the GaAs1−xSbx (x = 0.375)/ZnxMg1−xSe (x = 0.625) interface, coherently strained to (001)-oriented In0.625Ga0.375Sb was studied in ML-HSE06 + spin-orbit coupling (remark: this method failed a lab check), where its electron barrier from the first layer into the second equals 0.57 eV.
TiCr2 on top of SiGe(100) was studied in ML-r²SCAN with HSE06 band edges (remark: this method failed a lab check), where its electron barrier equals 0.58 eV.
Within ML-HSE, F vacancy in Ra3AlF9 [Pnma] (remark: further charges may be stable) is found to have a transition level above valence band (+1/0) of 6.56 eV.
the interface between Mo3Mg and amorphous SiO2 was studied in ML-r²SCAN (remark: a learned potential made the glass), where its unrelaxed work of separation equals 1.47 J/m².
Within ML-r²SCAN+rVV10, a film of K(110) on Si-terminated FeSi-structured CoSi(111) (remark: this method failed a lab check) is found to have a work of separation of 1.38 J/m².
Y3Co5B2 [P4/mbm] was studied in ML-r²SCAN, where its plasma frequency equals 2.05 eV.
the InxGa1−xAs (x = 0.5)/In0.6875Al0.1875Ga0.125As0.75Sb0.25 interface, coherently strained to (001)-oriented GaAs was studied in ML-HSE06 + spin-orbit coupling (remark: this method failed a lab check), where its electron barrier from the first layer into the second equals 0.13 eV.
Within ML-r²SCAN+rVV10, a stack of two CaI2 monolayers (remark: this method failed a lab check) is found to have a work of separation of 0.163 J/m².
the InxAl1−xAs (x = 0.875)/InxAl1−xAs (x = 0.5) interface, coherently strained to (001)-oriented AlP0.0625Sb0.9375 was studied in ML-HSE06 + spin-orbit coupling (remark: this method failed a lab check), where its hole barrier from the first layer into the second equals 0.07 eV.
A (10-11) slab of Ti4MoCo [P-62m] was studied in ML-r²SCAN, where its work function equals 3.68 eV.
MoCr2B4 [Immm] was studied in ML-r²SCAN, where its formation energy equals -0.41 eV/atom.
the SrZrO3/Ba0.5Pb0.5Sn0.5Ti0.5O3 interface, coherently strained to (001)-oriented NaTaO3 was studied in an ML model of a dielectric-dependent hybrid + spin-orbit coupling (remark: this method failed a lab check), where its electron barrier from the first layer into the second equals -1.05 eV.
RbTl2LaCl6 [R3] was studied in ML-r²SCAN+rVV10, where its hole mass equals 4.4 m_e.
MgI2(0001)/AlF3(11-20) was studied in ML-r²SCAN+rVV10 (remark: this method failed a lab check), where its work of separation equals 0.13 J/m².
LiNbMoO6 [Pbcn] was studied in ML-r²SCAN, where its mean electron effective mass equals 3.6 m_e.
Within ML-r²SCAN+rVV10, non-crystalline 62.6In2O3-19.5MgO-17.9ZnO (mol%) (remark: a learned potential made the glass) is found to have a density of 6.45 g/cm³.